Surrogate-model predictions for possibly hypothetical materials (not simulated directly):

ML-r2SCAN with HSE06's shift run on amorphous Ta67La33 oxynitride with 39% N (remark: a learned potential made the glass; this method failed a lab check) finished: predicted optical band gap (Tauc) = 3.46 eV
ML-r2SCAN+rVV10 with HSE06 band edges run on InAsSe (C2/m), O on Se's site, in the growth that favours it most (remark: further charges may be stable) finished: formation energy (EF = Eg/2) = 0.75 eV
ML-r²SCAN run on Ru (P6₃/mmc, #194), isolated In impurity finished: enthalpy of solution from the pure element = 1.22 eV
ML-r2SCAN with HSE06's shift run on a-La₀.₅₅Hf₀.₁₆Si₀.₁₆Ta₀.₁₃O₁.₇₉ (remark: a learned potential made the glass; this method failed a lab check) finished: predicted optical band gap (Tauc) = 5.35 eV
an ML model of a dielectric-dependent hybrid + spin-orbit coupling run on β-Al₀.₂₅In₀.₅Ga₁.₂₅O₃/β-Ga₂O₃ grown on β-AlGaO₃(2̄01) (remark: this method failed a lab check) finished: conduction band offset of β-Ga₂O₃ with respect to β-Al₀.₂₅In₀.₅Ga₁.₂₅O₃ = 0.15 eV
ML-RPBE run on Lu-Zn-In-Cu compound Lu₂ZnIn₃Cu₁₂ (Amm2, #38), (001) facet finished: E_ads(C) from RPBE = 3.02 eV
ML-HSEsol run on CuMg₂SbS₄ (Pmn2₁, #31) finished: ε_inf = 5.90
ML-r2SCAN+rVV10 run on a-Se₀.₃₂Te₀.₂₅S₀.₂₄Sb₀.₁₉ (remark: a learned potential made the glass) finished: per-atom formation energy = -0.02 eV/atom